Surrogate-model predictions

| compound | functional | remark | result |
|---|---|---|---|
| GaSb (110) on a ZrS₂ (0001) substrate | ML-predicted r2SCAN+rVV10 | - | work of separation per unit area 0.21 J m⁻² |
| Mo (110) bonded to scheelite-structured SrMoO₄ (001) | ML-predicted r2SCAN+rVV10 | this method failed a lab check: a work of adhesion's change between two substrates | interface separation energy 1.52 J m⁻² |
| PdCu₃ (100) on a LiTl (110) substrate | ML-predicted r2SCAN+rVV10 | - | work of separation per unit area 2.33 J m⁻² |
| ZrIr₃ (100) on a TiIr₃ (100) substrate | ML-predicted r2SCAN+rVV10 | - | work of separation per unit area 7.65 J m⁻² |